CdGa3Se2N3O5 [P1], Si on N's site
functional: ML-DD-RSH-CAM
remark: further charges may be stable
acceptor level (0/-) above E$_v$: 3.6 eV

In0.6875Ga0.3125As/ZnTe on GaSb(110)
functional: ML-HSE06 with spin–orbit coupling
remark: this method failed a lab check
electron barrier from the first layer into the second layer: 1.7 eV

melt-quenched amorphous Zr$_{0.3}$Si$_{0.45}$S$_{0.25}$
functional: ML-r2SCAN+rVV10
remark: a learned potential made the glass
formation energy: -0.7 eV per atom

ML α-In$_2$Se$_3$ (octahedral indium down) supported on Td-WTe$_2$
functional: ML-r2SCAN+rVV10
rigid work of separation: 0.3 J m⁻²

lead(II) sulfide [Fm-3m], As$_\text{S}$ defect
functional: ML-r2SCAN+rVV10 with HSE06 band edges
remark: further charges may be stable
acceptor level (0/-) above E$_v$: 0.0 eV

GaSb$_{0.5625}$As$_{0.4375}$/In$_{0.625}$Ga$_{0.375}$As$_{0.125}$Sb$_{0.875}$ interface on a (001) InP substrate
functional: ML-HSE06 with spin–orbit coupling
remark: this method failed a lab check
electron barrier from the first layer into the second layer: 0.0 eV

amorphous Sb55Ge13Te32
functional: ML-r2SCAN+rVV10
remark: a learned potential made the glass
formation energy: 0.1 eV per atom

Ga$_{0.875}$In$_{0.125}$Sb/In$_{0.3125}$Al$_{0.6875}$As$_{0.375}$Sb$_{0.625}$ interface on a (110) Zn$_{0.5625}$Mg$_{0.4375}$Te substrate
functional: ML-HSE06 with spin–orbit coupling
remark: this method failed a lab check
electron barrier from the first layer into the second layer: 0.3 eV

W$_{18}$Se$_{35}$S [P3m1]
functional: ML-r2SCAN+rVV10
rigidity modulus: 37 GPa

BaCeAgTe$_2$S [Cmcm]
functional: ML-r2SCAN+rVV10
predicted electronic band gap: 0.6 eV

melt-quenched amorphous SiBaO$_x$N$_y$ (Si:Ba = 80:20, O:N = 39:61)
functional: ML-r2SCAN
remark: a learned potential made the glass
static relative permittivity: 9

CeFeSn [P6$_3$]
functional: ML-r2SCAN
B$_0$: 63 GPa

RuTe$_7$Se$_{32}$(011) [P1]
functional: ML-r2SCAN
γ$_{surf}$: 0.1 J m⁻²

LaGaBiSb [C222$_1$]
functional: ML-r2SCAN
predicted electronic band gap: 0.0 eV

Pd$_2$S(221) [Pn-3m]
functional: ML-r2SCAN
E$_{vac}$ − E$_F$: 5.2 eV

hafnium oxide (011) [Pbca] deposited on orthorhombic ScAlN$_2$(100) [wurtzite (11-20)], coincidence cell 2
functional: ML-r2SCAN+rVV10 with HSE06 band edges
hole barrier from the film into the substrate: -2.0 eV